Neural-network predictions for materials that may not exist (not first-principles results)

Crystal	Space group	Case	Method	Remark	Ionization potential [eV]
rhombohedral Br2Ca3O8	R-3m	(0001) surface	ML-r2SCAN+rVV10	-	5.5
tetragonal Li4CoH5 (lithium cobalt hydride)	I4/m	(101) surface	ML-r2SCAN	-	2.6
HfThTaAsN6	P-4	(211) surface	ML-r2SCAN	-	4.8
ZrGe2N4	P-3m1	(0001) surface	ML-r2SCAN	-	6.8
orthorhombic FeO8Pt2Sb	Imm2	(100) surface	ML-r2SCAN+U	-	7.0
triclinic NaC4N3 (sodium tricyanomethanide)	P-1	(3-10) surface	ML-r2SCAN	-	7.1
monoclinic CsPu2PaO8 (cesium plutonium protactinium oxide)	P21	(100) surface	ML-r2SCAN+rVV10	-	3.6
rhombohedral Ag2MgTi3Se8 (silver magnesium titanium selenide)	R-3m	(10-17) surface	ML-r2SCAN	-	5.6
Cs5KGe2O7	P-1	(101) surface	ML-r2SCAN	-	3.1
InRhSe3	P6322	(10-10) surface	ML-r2SCAN	-	5.3
orthorhombic Ge3O8Ti	Pmn21	(010) surface	ML-r2SCAN	-	8.2
monoclinic BiO6SbSr2	C2/m	(10-2) surface	ML-r2SCAN+rVV10	-	4.9
Cu2InGaSe4	I-4	(100) surface	ML-r2SCAN+rVV10	-	5.1
tetragonal SrTe (strontium telluride)	P42/mnm	(100) surface	ML-r2SCAN+rVV10	-	5.1
monoclinic ErO18Si2Ti4Y3	P21	(10-1) surface	ML-r2SCAN	4f levels left out	6.8
GaNbO4	P2/c	(021) surface	ML-r2SCAN	-	7.6